| formula | space group | case | functional | remark | result |
|---|---|---|---|---|---|
| Rb7Ca2I11 | Cc | - | ML-r2SCAN+U+rVV10 | - | enthalpy of formation -1.7 eV/atom |
| glassy 76ZrO2·16SnO2·8TiO2 | - | - | ML-DFT-r2SCAN | a learned potential made the glass | static relative permittivity εr 22 |
| Ba6YPd17 | R3m | neutral Pd vacancy, Pd-rich | ML-DFT-r2SCAN | - | defect formation energy 0.3 eV |
| R-3m RbLuS2(10-14) on P41212 TeO2(100) | - | - | ML-r2SCAN+rVV10 with HSE06 band edges | - | valence band step from TeO2 to RbLuS2 1.5 eV |